monoclinic NdGa5 [P21/m, monoclinic] by ML-r²SCAN => stiffness matrix element C13 42 GPa